Properties predicted by machine learning for materials that may not exist (not calculations)

Ba(ClO₃)₂ in Fdd2, #43 / ML-r2SCAN+U / bulk modulus B0: 29.9 GPa
LaNiO₃ in P2₁/m, #11 / ML-r2SCAN+rVV10 / hole effective mass: 1.59 mₑ
CaMn₂Fe₅O₁₁ in Cmcm, #63 / ML-r2SCAN+U / average electron effective mass: 5.3 mₑ
CuIn₂AsS₂ in I4̄m2, #119 / ML-r2SCAN / mean κ_lat at 300 K with no phonon–isotope scattering (r2SCAN phonon BTE): 6.6 W m-1 K-1
Li2BaW2O8 in P1 / ML-r2SCAN+U / estimated E_gap: 5.09 eV
MnSe2O5 in C2/c, (001) surface, from the bulk band edges / ML-r2SCAN+U / ionization potential (IP): 5.50 eV
rhodium monoarsenide/InGaAs₂(110) stack / ML-r2SCAN with HSE06 band edges (remark: this method failed a lab check) / n-type Schottky barrier height: -0.01 eV
SnCr₆S₄ (1 0 0) in Cmcm, #63 / ML-r2SCAN / E_vac − EF: 4.31 eV
NiZnGe in F-43m, (331) surface / ML-r2SCAN / E_vac − EF: 4.54 eV
amorphous Ta83Hf12Nb5 oxide / ML-r2SCAN+rVV10 (remark: a learned potential made the glass) / mass density: 7.53 g/cm^3
rock-salt sodium iodide (110)/tetragonal niobium arsenide (101) junction / ML-r2SCAN+rVV10 (remark: this method failed a lab check) / work of separation W_sep: 0.76 J/m2
CaTi₆O₁₃ in P1̄, #2 / ML-r2SCANh / static dielectric constant κ: 44.6